Surrogate-model predictions

| crystal | symmetry | system | method | remark | result |
|---|---|---|---|---|---|
| rock-salt TiC | - | Pt_C + V_C complex | ML-estimated r2SCAN | - | migration barrier 4.56 eV |
| θ-Al2O3 | - | Nb_Al-Na_i complex | surrogate HSE06 | shallow levels aren't counted | ε(+2/+1) − E_V 3.7 eV |
| 4H-SiC | - | O in place of one C atom next to interstitial Na | estimated HSE06 | - | binding energy (positive if they attract) (O_C(+2) + Na_i(+1) → O_C–Na_i(+3)) -0.95 eV |
| monoclinic ZrO2 | P21/c | yttrium replacing a zirconium atom beside substitutional iron on the zirconium sublattice | ML-HSE06 | - | equilibrium binding energy at the conduction band's bottom -0.28 eV |
| zinc-blende GaAs | - | As atom at an interstitial site beside a W_Ga substitution | ML-estimated HSE06 | - | binding energy when E_F lies at the valence band's top 0.13 eV |
| ZnTe | F-43m | complex of Te replacing a Zn atom and W at a Zn site | ML-estimated HSE06 | shallow levels aren't counted | ε(+2/+1) above the valence band maximum 0.47 eV |
| monoclinic HfO2 | P21/c | In on Hf's site next to Si on O's site | ML-estimated HSE06 | - | charge-conserving binding energy for In_Hf(-1) + Si_O(+6) → In_Hf–Si_O(+5) 2 eV |
| Hf0.5Zr0.5O2 in hafnia's polar orthorhombic form, with Hf and Zr in alternate (001) planes | - | Se in place of one O atom beside Mg replacing a Hf atom | surrogate HSE06 | - | binding energy evaluated at the host's own trapped hole's level 2.35 eV |
| hexagonal La2O3 | - | Ta atom at an interstitial site, q = +5 | estimated HSE06 | - | migration enthalpy 1.88 eV |
| α-quartz SiO2 | - | Re on the Si site paired with a Te_O substitution | ML-predicted HSE06 | shallow levels aren't counted | location of ε(+3/+2) above the valence band edge 0.94 eV |
| wurtzite AlN | P63mc | Li_i defect as a nearest neighbour of Ti on the Al sublattice | ML-HSE06 | shallow levels aren't counted | ε(0/-1) referenced to the valence band edge 5.52 eV |
| β-Si3N4 | - | interstitial K atom adjacent to Li on the Si sublattice | ML-HSE06 | - | binding energy (positive if they attract) (Fermi level at mid-gap) 2.89 eV |
| hexagonal GaN | - | nearest-neighbor pair of Sb substituting for Ga and As replacing a N atom | ML-predicted HSE06 | - | binding energy when E_F lies at the valence band's top -0.4 eV |
| InP | F-43m | vacancy-mediated C_P (V_P partner) in the 0 charge state, zinc-blende | ML-r2SCAN | - | kinetic barrier to long-range diffusion 2.24 eV |
| wurtzite ZnO | - | complex of a Hf_Zn substitution and Sb at a Zn site | ML-estimated HSE06 | - | charge-conserving binding energy for Hf_Zn(+2) + Sb_Zn(+1) → Hf_Zn–Sb_Zn(+3) -0.76 eV |
| LiTaO3 | - | +3 state of Co(i), rhombohedral | estimated HSE06 | - | migration energy 2.38 eV |